Q: What does ML-r2SCAN meta-GGA give for PtSnO4 [#87] (temperature: 300)?
A: The directionally averaged lattice thermal conductivity κl at 300 K for a monoisotopic composition (Peierls–Boltzmann equation, r2SCAN) is 28 W/m·K.